Estimates, from a fitted model

The ML-estimated stiffness coefficient C12 exhibited by Y3ZnH3O7 is 98 gigapascals.